Compound, Symmetry, Method, Shear modulus [GPa]
Mn3In10Si3As3Se5, I4/m, ML-r2SCAN meta-GGA, 21
Sr2Cu(SeO3)3, P-1, ML-r2SCAN meta-GGA, 22